Estimates, from a fitted model

# ML-estimated bandgap [eV]
Ge0.12Sn0.88Sb2Te4 is 0.35
LaGdS3 is 2.14
Fe(BrO3)3 (P6_3) is 2.42
CsTiSe2 is 1.09
BiRbOP0.16Se0.84 is 1.42
Tl6Ag4Sn6S17 is 1.88
RbTbTe2 is 2.24
Gd0.04Y0.96Bi2BrO4 is 2.39
SnSb1.1La0.9Te4 is 0.37